interface of Al0.8125Ga0.1875As0.5P0.5 with aluminum antimonide on AlAs0.25Sb0.75(001) / ML-HSE06 + SOC (remark: this method failed a lab check) / conduction band lineup (AlSb measured from Al0.8125Ga0.1875As0.5P0.5) 0.76 eV